ML-HSE06+SOC gives the Ga0.5Al0.5N/In0.25Al0.625Ga0.125N heterojunction, strained to GaN (0001) (remark: this method failed a lab check) a conduction band offset of In0.25Al0.625Ga0.125N with respect to Al0.5Ga0.5N of -0.61 eV.
ML-r²SCAN with HSE06 band edges predicts that a vacancy on the F sublattice (V_F) in PdNaRb2F6 in I4/mmm (remark: further charges may be stable) has a (0/-1) CTL above the VBM of 3.19 eV.